Estimated by a model fitted to DFT

crystal & space group & case & theory & remark & result \\
\hline
wurtzite AlN & - & nearest-neighbour pair of Re occupying one Al site and the Ca-on-Al substitution & ML-estimated HSE06 & shallow levels aren't counted & ε(+2/+1) referenced to the valence band edge 0.93 eV \\
wurtzite GaN & - & substitutional Y on the Ga sublattice paired with a Ga vacancy & ML-HSE06 & shallow levels aren't counted & -1/-2 ionization level above the VBM 1.8 eV \\
zinc-blende InP & - & magnesium substituting for indium paired with an extra, interstitial chromium atom & ML-HSE06 & shallow levels aren't counted & ε(+1/0) − E_V 0.78 eV \\
θ-Al2O3 & C2/m & As at a site normally held by O adjacent to C substituting for O & estimated HSE06 & shallow levels aren't counted & ε(+1/0) above the valence band maximum 3.25 eV \\
hafnon, HfSiO4 & - & Sn_Si-Y_Hf pair & ML-estimated HSE06 & shallow levels aren't counted & -1/-3 level relative to the VBM 5.99 eV \\
4H-SiC & - & Cr_C-Fe_C pair & estimated HSE06 & shallow levels aren't counted & transition level above valence band (+1/0) 1.57 eV \\
rock-salt MgO & - & first-neighbour pair formed by the V_Mg defect and Nb at a site normally held by Mg & ML-predicted HSE06 & shallow levels aren't counted & +1/0 level, VBM-referenced 3.41 eV \\
zinc-blende SiGe & F-43m & nearest-neighbor pair of an extra, interstitial fluorine atom and a Zn_Si substitution, an ordered alloy & surrogate HSE06 & shallow levels aren't counted & position of the 0/-1 level above the VBM 0.15 eV \\
monoclinic ZrO2 & - & nearest-neighbour configuration of one Ba atom in place of a host Zr atom and Li at a site normally held by Zr & surrogate HSE06 & shallow levels aren't counted & (-1/-3) level measured from the valence band maximum 1.92 eV \\
β-Ga2O3 & C2/m & barium at a gallium site paired with a magnesium atom occupying a gallium site & ML-predicted HSE06 & shallow levels aren't counted & ε(0/-1) − E_V 1.43 eV \\
zinc-blende ZnS & F-43m & nearest-neighbour configuration of the Cd-on-Zn substitution and Ge substituting for Zn & ML-predicted HSE06 & shallow levels aren't counted & +2/0 level relative to the VBM 1.74 eV \\
Hf0.5Zr0.5O2 in hafnia's polar orthorhombic form, with Hf and Zr in alternate (001) planes & - & complex of nitrogen on the oxygen site and a sodium atom at an interstitial site & ML-predicted HSE06 & shallow levels aren't counted & transition level above valence band (+2/0) 1.73 eV \\
alpha-quartz SiO2 & P3221 & complex of a beryllium atom occupying a silicon site and a V_O vacancy & surrogate HSE06 & shallow levels aren't counted & ε(+1/0) referenced to the valence band edge 1.7 eV \\
monoclinic HfO2 & - & complex of magnesium substituting for hafnium and a molybdenum atom occupying a hafnium site & ML-predicted HSE06 & shallow levels aren't counted & (0/-1) level measured from the valence band maximum 3.09 eV \\
fluorite CaF2 & - & complex of a Ca atom occupying a F site and Hf on the Ca site & surrogate HSE06 & shallow levels aren't counted & +1/0 level, VBM-referenced 7.98 eV \\
C-type Sc2O3 & - & N_O substitution beside Ge in place of one Sc atom & estimated HSE06 & shallow levels aren't counted & position of the +3/+2 level above the VBM 1.61 eV \\
β-Si3N4 & - & H interstitial immediately neighbouring one K atom in an interstitial position & ML-estimated HSE06 & shallow levels aren't counted & transition level above valence band (+2/0) 2.47 eV \\
bixbyite Y2O3 & - & Cu interstitial and As substituting for Y on neighbouring sites & surrogate HSE06 & shallow levels aren't counted & (+1/-1) level measured from the valence band maximum 3.77 eV \\
diamond & - & complex of a nitrogen atom occupying a carbon site and a niobium atom occupying a carbon site & ML-estimated HSE06 & shallow levels aren't counted & E(+1/0) − E_VBM 2.54 eV \\
zinc-blende GaAs & - & aluminum replacing a gallium atom next to a gallium vacancy & ML-HSE06 & shallow levels aren't counted & location of ε(-2/-3) above the valence band edge 0.74 eV \\
bulk hexagonal BN & - & complex of substitutional Al on the B sublattice and Ti replacing a B atom & ML-HSE06 & shallow levels aren't counted & E(-1/-2) − E_VBM 5.34 eV \\
zinc-blende ZnSe & - & interstitial Li next to interstitial Ni & ML-estimated HSE06 & shallow levels aren't counted & position of the +3/+2 level above the VBM 0.08 eV \\
bulk 2H-WSe2 & - & In on W's site next to interstitial Cu & ML-HSE06 & shallow levels aren't counted & energy of the 0/-1 transition above the valence band top 0.21 eV \\
quartz-type GeO2 & - & nearest-neighbour configuration of the Y-on-Ge substitution and Mg on the Ge sublattice & estimated HSE06 & shallow levels aren't counted & (+1/0) level measured from the valence band maximum 1.57 eV \\